Estimates for ideal, clean interfaces

| Compound | Method | Remark | Work of separation W_sep [J m⁻²] |
|---|---|---|---|
| Cmcm indium phosphate (112) covered by P4₂/mnm dititanium nitride (111) | ML-predicted r2SCAN+rVV10 | this method failed a lab check: work of separation | 2.84 |
| P6₃/mcm Nb₅N₆(0001) covered by Pnnm copper diselenide (101) | ML-predicted r2SCAN+rVV10 | - | 2.46 |
| Pm3̄m Ba₃SnO(100) covered by Fm3̄m lanthanum monosulfide (100) | ML-predicted r2SCAN+rVV10 | - | 0.92 |
| Fm3̄m lithium selenide (111) covered by I4/mmm Gd₂BiO₂(101) | ML-predicted r2SCAN+rVV10 | this method failed a lab check: work of separation | 0.6 |
| P3̄m1 praseodymium oxysulfide (0001) covered by Fm3̄m lead sulfide (100) | ML-predicted r2SCAN+rVV10 | - | 0.52 |
| P21/c Sr2B2O5(001) on R-3m KLaO2(10-14) | ML-predicted r2SCAN+rVV10 | - | 0.93 |
| Fm-3m K2Se(111) on R-3m AgScO2(01-12) | ML-predicted r2SCAN+rVV10 | - | 0.4 |
| I4/mmm Sm₂O₂Te(103) covered by Pm3̄m AuZn(110) | ML-predicted r2SCAN+rVV10 | this method failed a lab check: work of separation | 0.98 |